Machine-learning estimates, not calculations

Formula, Method, Remark, Work of separation [J/m²]
YRh₂(110) [Fd3̄m] with a Rh(111) [Fm3̄m] overlayer, estimated r²SCAN+rVV10, -, 4
La(111) on a SrMoO₃(110) (cubic perovskite structure) substrate, estimated r²SCAN+rVV10, "this method has passed no lab check, and failed one on pairs that react", 2.6
Pd(001) on CdF2(110) (fluorite structure), estimated r²SCAN+rVV10, this method failed a lab check: a work of adhesion's change between two substrates, 1.2
TaNi₃(100) [Pmmn] with a NiSi(001) [Pnma] overlayer, estimated r²SCAN+rVV10, -, 4.1
K₂O(110) [Fm3̄m] with a CuGaS₂(110) [I4̄2d] overlayer, estimated r²SCAN+rVV10, -, 1.1
CaTe(100) [Fm3̄m] with a PrOBr(001) [P4/nmm] overlayer, estimated r²SCAN+rVV10, -, 0.2
TaNi₂(001) [I4/mmm] with a V₃S(100) [I4̄2m] overlayer, estimated r²SCAN+rVV10, -, 4.2
TaB(111) [Cmcm] with a NbGa₃(001) [I4/mmm] overlayer, estimated r²SCAN+rVV10, -, 3.6